Surrogate-model predictions

germanium, molybdenum hopping between interstitial positions, triply positive
functional: ML-r2SCAN
migration barrier: 1.37 eV

ZrO2 (P42/nmc), Si migration by the interstitial mechanism, tetragonal, charge +2
functional: ML-r2SCAN
migration barrier: 1.76 eV

3C-silicon carbide, tungsten–vacancy pair moving on the carbon sublattice, doubly negative
functional: ML-predicted r2SCAN
migration barrier: 4.34 eV

HfSiO4 (I41/amd), Ge migration by the interstitial mechanism, zircon-type, charge +2
functional: surrogate HSE06
migration barrier: 0.8 eV

Al2O3 (R-3c), As migration by the interstitial mechanism, corundum, charge +3
functional: surrogate r2SCAN
migration barrier: 2.95 eV

tetragonal tin monoxide, molybdenum hopping between interstitial positions, triply positive
functional: estimated HSE06
migration barrier: 1.24 eV

zinc telluride, palladium hopping between interstitial positions, net charge 0
functional: ML-predicted r2SCAN
migration barrier: 0.33 eV

zinc-blende boron arsenide, ruthenium hopping between interstitial positions, singly positive
functional: ML-estimated r2SCAN
migration barrier: 1.85 eV